These calculated values have been blurred a little, so none is exact

ZrHfO$_4$ (Pc), La-Mg pair (La$_\text{Zr}$–Mg$_\text{Hf}$), long-range-ordered alloy
functional: approximate hybrid DFT (HSE06)
remark: the host may rearrange around La_Zr–Mg_Hf(+1); the host may rearrange around La_Zr–Mg_Hf(0)
(+1/0) charge transition level above the VBM: 0.44 eV